Compound, Functional, Remark, Work of separation [J/m²]
Pb(111) coating on ε-TaN-type TaN(10−11), ML-r2SCAN+rVV10, this method failed a lab check, 1.5